Estimates for ideal, clean interfaces

Compound; Theory; Remark; Work of separation [J m⁻²]
film of Mg (10-10) on hexagonal ZnS (10-10); ML-r²SCAN+rVV10; this method failed a lab check: work of separation; 0.87
film of ZrC (100) on cubic C (100); ML-r²SCAN+rVV10; this method failed a lab check: work of separation; 4.55
film of TbAs (100) on Ru2Si (010); ML-r²SCAN+rVV10; -; 2.4
film of ScS (100) on MgPd (111); ML-r²SCAN+rVV10; -; 1.84
Pnma Mg2SiO4(010) on R-3m KNdTe2(10-14); ML-r²SCAN+rVV10; -; 1.17
P63/mmc Lu(10-11) on Im-3m Ta(100); ML-r²SCAN+rVV10; -; 3.7
film of Mo2N (001) on MgSe (100); ML-r²SCAN+rVV10; this method failed a lab check: work of separation; 1.17
Fd-3m ScNi2(111) on P6/mmm BaAg5(0001); ML-r²SCAN+rVV10; -; 2.62
R-3m KPrO2(10-14) on P-4m2 CdZnTe2(100) [zincblende (110)]; ML-r²SCAN+rVV10; -; 0.47
P42/mnm RuO2(101) on Pm-3m TiRu(110); ML-r²SCAN+rVV10; -; 4.64
film of PbS (100) on Zn2SnO4 (010) [spinel (110)]; ML-r²SCAN+rVV10; -; 1.12
film of YCu5 (11-21) on KSmS2 (0001); ML-r²SCAN+rVV10; this method failed a lab check: work of separation; 0.37
Fm-3m CoSi2(111) on P63/mmc Ho(0001); ML-r²SCAN+rVV10; -; 4.15
film of LaMg3 (110) on K3AuO (100); ML-r²SCAN+rVV10; this method failed a lab check: work of separation; 0.76
P63/mmc Be(0001) on Pm-3m PaIr3(111); ML-r²SCAN+rVV10; -; 3.99
I4/mcm Ni2B(110) on Fm-3m Rb2TeCl6(111); ML-r²SCAN+rVV10; this method failed a lab check: work of separation; 1.2